Approximate values from a learned model for real and hypothetical materials (not calculations)

Q: What does an ML model of a dielectric-dependent hybrid with spin–orbit coupling give for a LaInO3/KTaO3 heterostructure (substrate: PbSnO3(001)) (remark: this method failed a lab check)?
A: The CBO (second layer − the first layer) is -1.33 eV.

Task: estimate the ML model of a dielectric-dependent hybrid with spin–orbit coupling result for LaAl0.5Y0.5O3/BaSnO3 on Ca0.5Pb0.5HfO3(001) (remark: this method failed a lab check).
Answer: CBO (second layer − the first layer) -3.89 eV

Q: What does an ML model of a dielectric-dependent hybrid with spin–orbit coupling give for a BiAl0.75Sc0.25O3/K0.5Ag0.5TaO3 heterostructure (substrate: YGaO3(001)) (remark: this method failed a lab check)?
A: The CBO (second layer − the first layer) is -0.09 eV.

Task: estimate the ML model of a dielectric-dependent hybrid with spin–orbit coupling result for a β-Ga2O3/β-Al1.25Ga0.75O3 heterostructure (substrate: β-Ga2O3(001)) (remark: this method failed a lab check).
Answer: CBO (second layer − the first layer) 1.09 eV

Q: What does an ML model of a dielectric-dependent hybrid with spin–orbit coupling give for a La0.5Y0.5Al0.75Sc0.25O3/K0.5Ag0.5SbO3 heterostructure (substrate: PrScO3(001)) (remark: this method failed a lab check)?
A: The CBO (second layer − the first layer) is -4.04 eV.

Task: estimate the ML model of a dielectric-dependent hybrid with spin–orbit coupling result for a LaScO3/La0.5Bi0.5AlO3 heterostructure (substrate: CaTiO3(001)) (remark: this method failed a lab check).
Answer: CBO (second layer − the first layer) -1.75 eV

Task: estimate the ML model of a dielectric-dependent hybrid with spin–orbit coupling result for a SrZr0.75Sn0.25O3/BiAl0.5Lu0.5O3 heterostructure (substrate: BiScO3(001)) (remark: this method failed a lab check).
Answer: CBO (second layer − the first layer) -1.82 eV

Task: estimate the ML model of a dielectric-dependent hybrid with spin–orbit coupling result for a β-Al0.75Ga1.25O3/β-Al1.25In0.25Ga0.5O3 heterostructure (substrate: β-Al1.25In0.5Ga0.25O3(010)) (remark: this method failed a lab check).
Answer: CBO (second layer − the first layer) -0.02 eV

Q: What does an ML model of a dielectric-dependent hybrid with spin–orbit coupling give for a K0.5Na0.5TaO3/Ba0.5Pb0.5TiO3 heterostructure (substrate: KTa0.25Sb0.75O3(001)) (remark: this method failed a lab check)?
A: The CBO (second layer − the first layer) is -0.31 eV.

Q: What does an ML model of a dielectric-dependent hybrid with spin–orbit coupling give for a BaTi0.5Ge0.5O3/LaGa0.5In0.5O3 heterostructure (substrate: Ba0.5Pb0.5Zr0.5Ge0.5O3(001)) (remark: this method failed a lab check)?
A: The CBO (second layer − the first layer) is 0.96 eV.

Task: estimate the ML model of a dielectric-dependent hybrid with spin–orbit coupling result for a β-Al1.5In0.5O3/β-Al0.5Ga1.5O3 heterostructure (substrate: β-Ga2O3(010)) (remark: this method failed a lab check).
Answer: CBO (second layer − the first layer) -0.32 eV

Task: estimate the ML model of a dielectric-dependent hybrid with spin–orbit coupling result for an AgSbO3/K0.5Ag0.5Nb0.75Sb0.25O3 heterostructure (substrate: KTa0.75Nb0.25O3(001)) (remark: this method failed a lab check).
Answer: CBO (second layer − the first layer) 1.52 eV

Task: estimate the ML model of a dielectric-dependent hybrid with spin–orbit coupling result for LaAl0.25Y0.75O3/SrHfO3 on PbSnO3(001) (remark: this method failed a lab check).
Answer: CBO (second layer − the first layer) -0.81 eV

Task: estimate the ML model of a dielectric-dependent hybrid with spin–orbit coupling result for a β-Al0.75In0.25GaO3/β-Al0.5In0.25Ga1.25O3 heterostructure (substrate: β-Al0.25Ga1.75O3(010)) (remark: this method failed a lab check).
Answer: CBO (second layer − the first layer) -0.29 eV

Q: What does an ML model of a dielectric-dependent hybrid with spin–orbit coupling give for a PbTiO3/BaSnO3 heterostructure (substrate: BaSn0.75Ge0.25O3(001)) (remark: this method failed a lab check)?
A: The CBO (second layer − the first layer) is -0.58 eV.

Task: estimate the ML model of a dielectric-dependent hybrid with spin–orbit coupling result for a SrHf0.25Ti0.75O3/Na0.5Ag0.5TaO3 heterostructure (substrate: Y0.5Bi0.5Al0.25Sc0.75O3(001)) (remark: this method failed a lab check).
Answer: CBO (second layer − the first layer) 0.18 eV

Task: estimate the ML model of a dielectric-dependent hybrid with spin–orbit coupling result for β-Al1.25In0.5Ga0.25O3/β-Al1.25In0.25Ga0.5O3 on β-Ga2O3(001) (remark: this method failed a lab check).
Answer: CBO (second layer − the first layer) 0.22 eV

Task: estimate the ML model of a dielectric-dependent hybrid with spin–orbit coupling result for a BaTi0.5Ge0.5O3/SrTiO3 heterostructure (substrate: KTaO3(001)) (remark: this method failed a lab check).
Answer: CBO (second layer − the first layer) -0.72 eV

Q: What does an ML model of a dielectric-dependent hybrid with spin–orbit coupling give for PbTiO3/YScO3 on KTaO3(001) (remark: this method failed a lab check)?
A: The CBO (second layer − the first layer) is 3.18 eV.

Task: estimate the ML model of a dielectric-dependent hybrid with spin–orbit coupling result for β-AlIn0.25Ga0.75O3/β-Al1.25In0.5Ga0.25O3 on β-In0.5Ga1.5O3(010) (remark: this method failed a lab check).
Answer: CBO (second layer − the first layer) -0.11 eV

Q: What does an ML model of a dielectric-dependent hybrid with spin–orbit coupling give for a BaSnO3/SrHf0.5Ti0.5O3 heterostructure (substrate: BaZr0.25Ti0.75O3(001)) (remark: this method failed a lab check)?
A: The CBO (second layer − the first layer) is 1.76 eV.

Q: What does an ML model of a dielectric-dependent hybrid with spin–orbit coupling give for a Ca0.5Pb0.5ZrO3/PbZr0.25Ti0.75O3 heterostructure (substrate: PbSnO3(001)) (remark: this method failed a lab check)?
A: The CBO (second layer − the first layer) is -1.95 eV.

Task: estimate the ML model of a dielectric-dependent hybrid with spin–orbit coupling result for a β-AlIn0.5Ga0.5O3/β-Al1.5Ga0.5O3 heterostructure (substrate: β-Al0.5Ga1.5O3(−201)) (remark: this method failed a lab check).
Answer: CBO (second layer − the first layer) 1.02 eV

Task: estimate the ML model of a dielectric-dependent hybrid with spin–orbit coupling result for a KTaO3/Sr0.5Ca0.5Zr0.25Sn0.75O3 heterostructure (substrate: LaScO3(001)) (remark: this method failed a lab check).
Answer: CBO (second layer − the first layer) 1.15 eV

Task: estimate the ML model of a dielectric-dependent hybrid with spin–orbit coupling result for a SrSnO3/La0.5Y0.5ScO3 heterostructure (substrate: Sr0.5Ca0.5HfO3(001)) (remark: this method failed a lab check).
Answer: CBO (second layer − the first layer) 2.67 eV

Task: estimate the ML model of a dielectric-dependent hybrid with spin–orbit coupling result for a PbSn0.5Ti0.5O3/SrZr0.5Ti0.5O3 heterostructure (substrate: KTaO3(001)) (remark: this method failed a lab check).
Answer: CBO (second layer − the first layer) 0.47 eV

Q: What does an ML model of a dielectric-dependent hybrid with spin–orbit coupling give for a CaHfO3/BaZrO3 heterostructure (substrate: KNbO3(001)) (remark: this method failed a lab check)?
A: The CBO (second layer − the first layer) is -1.41 eV.

Task: estimate the ML model of a dielectric-dependent hybrid with spin–orbit coupling result for a BiIn0.75Lu0.25O3/KNbO3 heterostructure (substrate: SrTiO3(001)) (remark: this method failed a lab check).
Answer: CBO (second layer − the first layer) -1.66 eV

Task: estimate the ML model of a dielectric-dependent hybrid with spin–orbit coupling result for a β-Al0.5Ga1.5O3/β-Al1.5In0.5O3 heterostructure (substrate: β-Al0.5In0.25Ga1.25O3(001)) (remark: this method failed a lab check).
Answer: CBO (second layer − the first layer) 0.46 eV

Task: estimate the ML model of a dielectric-dependent hybrid with spin–orbit coupling result for a La0.5Bi0.5Ga0.75Sc0.25O3/NaTaO3 heterostructure (substrate: Ba0.5Sr0.5Hf0.25Sn0.75O3(001)) (remark: this method failed a lab check).
Answer: CBO (second layer − the first layer) -0.54 eV

Task: estimate the ML model of a dielectric-dependent hybrid with spin–orbit coupling result for a Ba0.5Sr0.5TiO3/Ba0.5Ca0.5TiO3 heterostructure (substrate: KSbO3(001)) (remark: this method failed a lab check).
Answer: CBO (second layer − the first layer) -0.01 eV

Task: estimate the ML model of a dielectric-dependent hybrid with spin–orbit coupling result for a NaNbO3/KTaO3 heterostructure (substrate: BaTiO3(001)) (remark: this method failed a lab check).
Answer: CBO (second layer − the first layer) 0.39 eV